Properties predicted by machine learning (not calculations):

| crystal | space group | system | method | ionization potential [eV] |
|---|---|---|---|---|
| Ga4V2O11 | R32 | (10-14) surface, from the bulk band edges | ML-r²SCAN | 8.24 |
| NiSrO2(011) surface | Pmmn | from the bulk band edges | ML-HSE | 4.33 |